# Output of a DFT surrogate for real and hypothetical materials

Formula, Symmetry, Functional, Remark, Estimated onset above band gap [eV]
RaHoFe₂O₅, "Pmma, no. 51", ML-r2SCAN+U shifted to the HSE06 gap, 4f levels left out, 0.480
LiRbPaCl₆, "P3̄1c, no. 163", ML-r2SCAN+rVV10 shifted to the HSE06 gap, -, 1.712
Bi₃InTa₄O₁₆, "P1, no. 1", ML-r2SCAN shifted to the HSE06 gap, -, 0.224
K₂LiInP₂, "Ibam, no. 72", ML-r2SCAN shifted to the HSE06 gap, -, 0.141
K2TeBr6, Fm-3m, ML-r2SCAN+rVV10 shifted to the HSE06 gap, -, 0.376
InCr3S3, P63/m, ML-r2SCAN shifted to the HSE06 gap, -, 0.091
Zn₃MoO₆, "R3, no. 146", ML-r2SCAN+U shifted to the HSE06 gap, -, 0.232
Ni₂RhTaO₆, "P2₁/c, no. 14", ML-r2SCAN shifted to the HSE06 gap, -, 0.167
Gd₂YMgB₃O₁₀, "P1, no. 1", ML-r2SCAN shifted to the HSE06 gap, -, 0.113
InLiNpTe₃, "Cmcm, no. 63", ML-r2SCAN+rVV10 shifted to the HSE06 gap, -, 0.254
Cs₃Ac(AsO₄)₂, "P3̄m1, no. 164", ML-r2SCAN shifted to the HSE06 gap with spin–orbit coupling, -, 0.622
BaPo, F-43m, ML-r2SCAN+rVV10 shifted to the HSE06 gap, -, 0.164
Sr₁₈Co₁₂O₃₅, "C2/c, no. 15", ML-r2SCAN+U shifted to the HSE06 gap, -, 0.110
Y₃(BO₃)₂F₃, "C2/c, no. 15", ML-r2SCAN shifted to the HSE06 gap, -, 0.193
C₁₅H₁₁ClNaP₃O₄, "P1̄, no. 2", ML-r2SCAN+rVV10 shifted to the HSE06 gap, -, 0.058
C6H6PtN8O4, P21/c, ML-r2SCAN+rVV10 shifted to the HSE06 gap, -, 0.082